VSi2Ga (I4/mmm), (112) surface / ML-DFT (r2SCAN) / WF: 4.4 eV
Ti8Sb8PtRh7 (Cm), (010) surface / ML-DFT (r2SCAN) / WF: 4.3 eV
Ta2Ir3Ge (R-3m), (0001) surface / ML-DFT (r2SCAN) / WF: 4.6 eV
AuMo6Te6 (C2/m), (11-3) surface / ML-r2SCAN+rVV10 / WF: 5.1 eV
ScHf3Co2 (Pmc21), (110) surface / ML-DFT (r2SCAN) / WF: 3.6 eV
La4Sn2O (C2/m), (010) surface / ML-DFT (r2SCAN) / WF: 2.9 eV
LaAuAs (P63/mmc), (0001) surface / ML-DFT (r2SCAN) / WF: 2.2 eV
PdIn2Sn2 (I41/amd), (103) surface / ML-DFT (r2SCAN) / WF: 4.2 eV
Zr2VTi3 (R-3m), (10-14) surface / ML-DFT (r2SCAN) / WF: 3.5 eV
Mg2Rh5SnCu2 (P4/mbm), (100) surface / ML-DFT (r2SCAN) / WF: 4.4 eV
Ti2Cr4Te2CF6 (P-3m1), (0001) surface / ML-DFT (r2SCAN) / WF: 4.6 eV
ZnFe3Co3Si8Ru (Pm), (011) surface / ML-r2SCAN+rVV10 / WF: 4.7 eV